# Output of a DFT surrogate for real and hypothetical materials (not calculations)

[ML-r2SCAN meta-GGA] tetragonal Co₂NiSn₄Se₅ (P-42₁c, #114): direction-averaged coefficient of linear thermal expansion (CLTE) at 300 K = 11 10⁻⁶/K